# Values estimated by a neural network for real and hypothetical materials (not simulated directly)

formula  space group  system  functional  result
hexagonal Zr₂AlB₂  P6̄m2  (112̄2) surface plane  an ML model of the study of adsorption in HSE06 (starting from r2SCAN+rVV10's structures)  adsorption energy of O by HSE06 -2.90 eV
Li2Pt5Al  P-31m  (0001) surface  ML-RPBE  adsorption energy of N by RPBE 1.20 eV
tetragonal CrPt₅Ge  P4/mmm  (001) surface plane  ML-RPBE  adsorption energy of OH by RPBE 0.30 eV
cubic ScGa  Fm3̄m  (100) surface plane  ML-DFT-r2SCAN  adsorption energy of S by r2SCAN -2.87 eV
monoclinic U₃O₄  C2/m  (201̄) surface plane  an ML model of the study of adsorption in HSE06 (starting from r2SCAN+rVV10's structures)  adsorption energy of CO by HSE06 -1.17 eV
orthorhombic Y₆Ga₃Fe₂Cu₄  Immm  (011) surface plane  an ML model of the study of adsorption in HSE06+D4 (starting from r2SCAN's structures)  adsorption energy of CO by HSE06+D4 -2.52 eV
In3AsS6  R-3m  (01-12) surface  ML-DFT-r2SCAN  adsorption energy of S by r2SCAN 0.42 eV
Ga4Al10O17  R-3m  (10-11) surface  an ML model of the study of adsorption in HSE06+D4 (starting from r2SCAN's structures)  adsorption energy of OH by HSE06+D4 -0.68 eV
trigonal Co₆Ge₄Te₂₂Pt₃Au₂  P3̄1m  (101̄0) surface plane  ML-RPBE  adsorption energy of H by RPBE -0.06 eV
Ni2RhSb6  P-31m  (10-11) surface  ML-BEEF-vdW, on RPBE's structures  adsorption energy of H by BEEF-vdW 0.18 eV
hexagonal Ta₂Be₃Zn  P6₃/mmc  (101̄2) surface plane  ML-DFT-r2SCAN  adsorption energy of O by r2SCAN -2.78 eV
orthorhombic Fe₂Ge  Pnma  (201) surface plane  ML-RPBE  adsorption energy of H by RPBE -0.55 eV
tetragonal Ir₆AuGa₅  P4/mmm  (001) surface plane  an ML model of the study of adsorption in HSE06+D4 (starting from r2SCAN+rVV10's structures)  adsorption energy of O by HSE06+D4 1.82 eV
ScPd4Ga3  R-3m  (0001) surface  ML-DFT-r2SCAN  adsorption energy of COOH by r2SCAN -0.84 eV
Hf5Ir10Au3  P-3m1  (11-22) surface  ML-RPBE  adsorption energy of C by RPBE 1.54 eV
Sc2TiSN2  P-6m2  (10-10) surface  an ML model of the study of adsorption in HSE06 (starting from r2SCAN's structures)  adsorption energy of OH by HSE06 -2.05 eV
hexagonal Th₂In₄Si₅Rh₂  P6̄m2  (0001) surface plane  ML-RPBE  adsorption energy of N by RPBE 0.38 eV
Sb2SeF  R-3m  (0001) surface  ML-RPBE  adsorption energy of C by RPBE 4.62 eV
tetragonal VNi₁₂CuH₂  P4/mmm  (114) surface plane  ML-RPBE  adsorption energy of N by RPBE -0.67 eV
tetragonal LaNiSi  I4₁md  (112) surface plane  an ML model of the study of adsorption in HSE06+D4 (starting from r2SCAN's structures)  adsorption energy of H by HSE06+D4 -0.96 eV
triclinic Sr₃Ca₂₁As₂P₁₄  P1̄  (001) surface plane  an ML model of the study of adsorption in HSE06+D4 (starting from r2SCAN's structures)  adsorption energy of CO by HSE06+D4 -0.82 eV
Bi4HgTe7  C2/m  (20-3) surface  an ML model of the study of adsorption in HSE06 (starting from r2SCAN+rVV10's structures)  adsorption energy of CO by HSE06 -0.07 eV
monoclinic V₂TeC₂  Pm  (010) surface plane  ML-RPBE  adsorption energy of CH3 by RPBE 0.38 eV
rhombohedral CoWN₂  R3c  (011̄5) surface plane  ML-RPBE  adsorption energy of H by RPBE -0.80 eV